Estimated by a model fitted to DFT

* MgAu (110) with a NiGe (001) overlayer: surrogate r²SCAN+rVV10 work of separation W_sep 2 J m⁻²
* Pm-3m RuAl(111) on P21/m Ir4Si5(100): surrogate r²SCAN+rVV10 work of separation W_sep 4.7 J m⁻²
* IrSi (011) with a ZrB2 (11-20) overlayer: surrogate r²SCAN+rVV10 work of separation W_sep 4.8 J m⁻²
* LuRh2 (111) with an ErMg (111) overlayer: surrogate r²SCAN+rVV10 work of separation W_sep 4.2 J m⁻²
* CoB (210) with a Cd (0001) overlayer: surrogate r²SCAN+rVV10 work of separation W_sep 1.9 J m⁻²
* Mg (0001) with a Hf3Te2 (001) overlayer: surrogate r²SCAN+rVV10 work of separation W_sep 0.5 J m⁻²
* Fd-3m YNi2(100) on Fm-3m Al(110): surrogate r²SCAN+rVV10 work of separation W_sep 3.5 J m⁻²
* Ni2Ge (100) with an IrSi (101) overlayer: surrogate r²SCAN+rVV10 work of separation W_sep 2.9 J m⁻²
* RbSmS2 (10-14) with a NiSi2 (111) overlayer: surrogate r²SCAN+rVV10 (remark: this method failed a lab check: work of separation) work of separation W_sep 0.7 J m⁻²
* InGaSb2 (001) [zincblende (100)] with a LaGa2 (10-12) overlayer: surrogate r²SCAN+rVV10 (remark: this method failed a lab check: work of separation) work of separation W_sep 2 J m⁻²
* Pnma Ir2Si(001) on Cmm2 V2MoO8(010): surrogate r²SCAN+rVV10 (remark: this method failed a lab check: work of separation) work of separation W_sep 2 J m⁻²
* Mg2Si (110) with a RbCl (110) overlayer: surrogate r²SCAN+rVV10 work of separation W_sep 0.6 J m⁻²
* LaPt2 (110) with a Cd (0001) overlayer: surrogate r²SCAN+rVV10 work of separation W_sep 2.1 J m⁻²
* Pnma Pt3Ge2(101) on I41/a SrWO4(112): surrogate r²SCAN+rVV10 (remark: this method failed a lab check: work of separation) work of separation W_sep 0.6 J m⁻²
* Co2FeAl (111) with a Pd7Se4 (010) overlayer: surrogate r²SCAN+rVV10 work of separation W_sep 3.1 J m⁻²
* Cmcm LaRh(010) on Cmcm TiSi2(010): surrogate r²SCAN+rVV10 work of separation W_sep 2.4 J m⁻²
* Ta2Si (101)/Sc (0001) interface: surrogate r²SCAN+rVV10 (remark: this method has passed no lab check, and failed one on pairs that react) work of separation W_sep 3.5 J m⁻²
* Fm-3m Rh(111) on I4/mmm HfH2(112): surrogate r²SCAN+rVV10 work of separation W_sep 3.8 J m⁻²
* ZnGeAs2 (100) with a ZrSe3 (001) overlayer: surrogate r²SCAN+rVV10 work of separation W_sep 0.2 J m⁻²
* ZrSiO4 (110) with a LuPO4 (110) overlayer: surrogate r²SCAN+rVV10 work of separation W_sep 1.4 J m⁻²
* 4H-type SiC (10−10)/Ga (010) interface: surrogate r²SCAN+rVV10 (remark: this method failed its lab check) work of separation W_sep 2.9 J m⁻²
* AlInN2 (110) [wurtzite (10-10)] with a PdF4 (110) overlayer: surrogate r²SCAN+rVV10 work of separation W_sep 2.6 J m⁻²
* HgCdTe2 (100) [zincblende (110)] with a Rb2CaH4 (001) overlayer: surrogate r²SCAN+rVV10 work of separation W_sep 0.3 J m⁻²
* Ag(001) on CdF2(110) (fluorite structure): surrogate r²SCAN+rVV10 (remark: this method failed a lab check: a work of adhesion's change between two substrates) work of separation W_sep 0.9 J m⁻²
* MgB4 (001) with a WC (10-10) overlayer: surrogate r²SCAN+rVV10 (remark: this method failed a lab check: work of separation) work of separation W_sep 3.5 J m⁻²
* YbSi2 (11-21) with an YGe (111) overlayer: surrogate r²SCAN+rVV10 work of separation W_sep 2.2 J m⁻²
* Y3Ge5 (001) with a Cu (100) overlayer: surrogate r²SCAN+rVV10 work of separation W_sep 2.4 J m⁻²
* Cmcm HfSi2(010) on Cmcm CaSO4(010): surrogate r²SCAN+rVV10 (remark: this method failed a lab check: work of separation) work of separation W_sep 0.6 J m⁻²
* Fm-3m LaTe(100) on P63/mmc TaS2(0001): surrogate r²SCAN+rVV10 work of separation W_sep 1.9 J m⁻²
* Ni2Si (100)/Sr (001) interface: surrogate r²SCAN+rVV10 (remark: this method has passed no lab check, and failed one on pairs that react) work of separation W_sep 2.1 J m⁻²
* Ca4Bi2O (001) with a NbP (001) overlayer: surrogate r²SCAN+rVV10 (remark: this method failed a lab check: work of separation) work of separation W_sep 1.8 J m⁻²
* Be (10-10) with a TiAl3 (112) overlayer: surrogate r²SCAN+rVV10 work of separation W_sep 2.9 J m⁻²